Task: estimate the ML-HSE06 result for Bi$_2$OF$_3$ [Pn$\bar{3}$m].
Answer: estimated bandgap energy 0.00 eV

Q: What does an ML model of a dielectric-dependent hybrid + SOC give for the AgNbO$_3$/KTaO$_3$ heterojunction (substrate: La$_{0.5}$Y$_{0.5}$ScO$_3$(001)) (remark: this method failed a lab check)?
A: The E$_c$(KTaO$_3$) - E$_c$(AgNbO$_3$) is 0.67 eV.

Task: estimate the ML-r2SCAN+rVV10 result for monolayer MoSe2 on TaN(100).
Answer: unrelaxed interfacial cleavage energy 1.36 J/m^2

Task: estimate the ML-r2SCAN result for the crystalline IrZrC$_2$/HfO$_2$ interface (remark: a learned potential made the glass; this method failed a lab check).
Answer: effective work function 4.33 eV

Task: estimate the ML-r2SCAN result for the (112) facet of silver zinc gallium telluride AgZn$_2$GaTe$_4$ [I$\bar{4}$2m] (from the bulk band edges).
Answer: E$_{vac}$ − E$_{VBM}$ 5.25 eV

Q: What does ML-r2SCAN with HSE06's shift give for amorphous W68Se32 oxide (remark: a learned potential made the glass; this method failed a lab check)?
A: The estimated Tauc gap is 3.91 eV.

Q: What does ML-r2SCAN+rVV10 give for the (010) facet of CaSbF$_5$ [Cmcm]?
A: The surface energy per unit area is 0.38 J/m^2.

Task: estimate the ML-r2SCAN result for intermetallic Ti$_4$Ir$_5$Ag$_5$ [I$\bar{4}$].
Answer: bulk elastic modulus 171 GPa